Surrogate-model predictions

diamond (C), defect pair of S on a lattice site and Te on a lattice site by ML-estimated HSE06 (remark: shallow levels aren't counted) -> charge-state transition level (+2/+1) referenced to the VBM 2.08 eV
rutile TiO2 (No. 136), defect pair of Fe incorporated on the Ti sublattice and Si incorporated on the O sublattice by ML-predicted HSE06 (remark: shallow levels aren't counted) -> charge-state transition level (-1/-2) referenced to the VBM 2.79 eV
baddeleyite-type HfO2, defect pair of Cu incorporated on the Hf sublattice and Y incorporated on the Hf sublattice by surrogate HSE06 (remark: shallow levels aren't counted) -> charge-state transition level (+1/0) referenced to the VBM 0.42 eV